ML-r2SCAN predicts that Sb2Fe3Sn in P6_3/mmc, #194 has a wavelength at the reflectance minimum of 469 nm.
ML-r2SCAN+rVV10 gives La3Mg8Ni3AgSb4Pd in P-4m2 a wavelength at the reflectance minimum of 554 nm.
ML-r2SCAN gives the gold zinc boride Au21ZnB20 in Pm-3m, #221 a wavelength at the reflectance minimum of 487 nm.
ML-r2SCAN gives the Na-Nd-Mg-Ni compound NaNdMg4Ni2 in C222, #21 a wavelength at the reflectance minimum of 625 nm.
ML-r2SCAN gives Pd2AsTe6 in P4_2/mnm, #136 a wavelength at the reflectance minimum of 584 nm.
ML-r2SCAN gives the calcium titanium nitride CaTi3N4 in Pm-3m, #221 a wavelength at the reflectance minimum of 636 nm.
ML-r2SCAN predicts that La4Rh7P6 in Im-3m has a wavelength at the reflectance minimum of 488 nm.
ML-r2SCAN+rVV10 gives the calcium silver tin nitride Ca2Ag4SnN3 in P-4m2, #115 a wavelength at the reflectance minimum of 538 nm.
ML-r2SCAN+rVV10 gives Ba3Au in Cmcm a wavelength at the reflectance minimum of 494 nm.
ML-r2SCAN predicts that La2Zn3In5 in Ibam has a wavelength at the reflectance minimum of 500 nm.
ML-r2SCAN+rVV10 predicts that Ga4GeBi2Se in I-42m has a wavelength at the reflectance minimum of 500 nm.
ML-r2SCAN gives the Mn-In-Bi compound Mn2In7Bi in P-4m2, #115 a wavelength at the reflectance minimum of 517 nm.